# Estimates from a network trained on simulations for materials that may not exist (not calculations)

| formula | symmetry | system | functional | remark | result |
|---|---|---|---|---|---|
| amorphous Sb38Ge20S42 | - | - | ML-r2SCAN+rVV10 | a learned potential made the glass | density 4.44 g/cm³ |
| ZrAg/AlSb(110) stack | - | - | ML-r2SCAN meta-GGA | - | interface energy 0.03 J/m² |
| InSiSe₃ | C2/m, monoclinic | nitrogen on the selenium site (N_{Se}) | ML-r2SCAN+rVV10 with HSE06 band edges | further charges may be stable | transition level above valence band (+1/0) 0.19 eV |
| Ti₂(CN₂)N₂ | P6₃/mmc, hexagonal | - | ML-r2SCAN meta-GGA | - | formation energy -1.04 eV per atom |
| a-Si₀.₅₂La₀.₂₆Y₀.₁₆Al₀.₀₆O₁.₇₆ | - | - | ML-r2SCAN meta-GGA | a learned potential made the glass | formation energy -3.31 eV/atom |
| Zn₃PbAs₄ | Pmn2₁, orthorhombic | - | ML-r2SCAN meta-GGA | - | formation energy -0.11 eV per atom |
| PbGe12Si11O48 | C2 | - | ML-r2SCAN meta-GGA | without LO-TO splitting | highest zone-center phonon frequency 1179 cm⁻¹ |
| SrZnOTe (1 1 2) surface | P4/nbm, tetragonal | from the bulk band edges | ML-HSE06 hybrid DFT | - | ionization potential 4.68 eV |
| Ca₂Ag₂NiO₂Se₂ | I4/mmm, tetragonal | - | ML-r2SCAN meta-GGA | - | bulk modulus 81 GPa |
| a-Si₀.₈₄Zn₀.₁₆O₁.₈₄ | - | - | ML-r2SCAN+rVV10 | a learned potential made the glass | formation energy -2.79 eV/atom |
| La₂CSe | R-3m, rhombohedral | - | ML-r2SCAN meta-GGA | - | estimated band gap 0.00 eV |
| bismuth sulfide | Pnma, orthorhombic | tin on the bismuth site (Sn_{Bi}) | ML-HSE06 hybrid DFT | further charges may be stable | transition level above valence band (+1/0) 0.95 eV |
| bilayer InGeTe₃ | - | - | ML-r2SCAN+rVV10 | this method failed a lab check | work of separation 0.264 J/m² |
| SrAuZn₂Ge | I4mm, tetragonal | - | ML-r2SCAN meta-GGA | - | bulk modulus 72 GPa |
| RaLaBr₅ (1 1 0) surface | C2/c, monoclinic | - | ML-r2SCAN meta-GGA | - | surface energy 0.18 J/m² |
| Sr(111) on TaB(111) (CrB structure) | - | - | ML-r2SCAN+rVV10 | this method failed a lab check | work of separation 2.01 J/m² |
| lithium aluminum selenide | I-42d, tetragonal | aluminum-on-selenium antisite (Al_{Se}) | ML-HSE06 hybrid DFT | further charges may be stable | transition level above valence band (+1/0) 2.19 eV |
| AlCd/a-ZrO₂ | - | - | ML-r2SCAN meta-GGA | a learned potential made the glass; this method failed a lab check | effective work function 3.63 eV |
| MnSb(10-11)/CdO(100) Schottky contact | - | - | ML-r2SCAN+rVV10 with HSE06 band edges | this method failed a lab check | electron barrier -1.01 eV |
| amorphous SiO₂/HfO₂ with a mixed-oxide dipole layer (75% Gd, 25% Lu) | - | - | ML-r2SCAN meta-GGA | a learned potential made the glass; this method failed a lab check; the HfO2 is largely crystalline | threshold shift -0.395 V |
| K₀.₅Ag₀.₅Ta₀.₇₅Nb₀.₂₅O₃/Ba₀.₅Sr₀.₅TiO₃, (001) orientation, at the in-plane lattice constant of SrTiO₃ | - | - | an ML model of a dielectric-dependent hybrid with spin–orbit coupling | this method failed a lab check | electron barrier from the first layer into the second 0.09 eV |
| Mo₃PtN | Pm-3m, cubic | - | ML-r2SCAN meta-GGA | - | bulk modulus 299 GPa |
| a-Zr₀.₇₁Si₀.₁₇La₀.₁₂O₁.₉₄ | - | - | ML-r2SCAN+rVV10 | a learned potential made the glass | density 5.12 g/cm³ |
| I41/a CaZnF4(001) on P63/mmc LiNbO2(0001) | - | - | ML-r2SCAN+rVV10 with HSE06 band edges | - | valence offset (film less substrate) -6.64 eV |
| Li₂MgSiSe₄ | I-4, tetragonal | - | ML-r2SCAN meta-GGA | - | hole mass 1.30 m_e |
| Ni₂HfO₄ | C2/m, monoclinic | interstitial oxygen (Oᵢ) | ML-r2SCAN with HSE06 band edges | further charges may be stable | transition level above valence band (0/-1) 1.68 eV |
| a-SnO₂/1L MoSe₂ heterojunction | - | - | ML-r2SCAN with hybrid band edges | a learned potential made the glass; this method failed a lab check | electron barrier -1.82 eV |
| amorphous Si64Sc18Al18 oxynitride with 13% N | - | - | an ML model of a learned potential | - | density 2.67 g/cm³ |
| CuTiGaS₃ | Cc, monoclinic | - | ML-rev-vdW-DF2 | - | estimated band gap 0.25 eV |
| a-W₀.₉₆Bi₀.₀₄O₂.₉₄ | - | - | ML-r2SCAN meta-GGA | a learned potential made the glass | static dielectric constant 12.6 |
| a-Ga₀.₂₉Sb₀.₀₆Se₀.₆₅ | - | - | an ML model of a learned potential | - | density 4.68 g/cm³ |
| PtInGe | Pnma, orthorhombic | - | ML-r2SCAN meta-GGA | - | formation energy -0.43 eV per atom |